compound, symmetry, theory, surface energy [J/m2]
Pd3Ag2Au4(01-13), "P-3m1, no. 164", ML-r2SCAN+rVV10, 1.50
LuCaMn2C2(101), "P-4m2, no. 115", ML-r2SCAN, 1.45
natisite-type Li2TiSiO5(110), -, ML-r2SCAN, 0.95
CoIr5Ga6(110), "Cm, no. 8", ML-r2SCAN, 1.54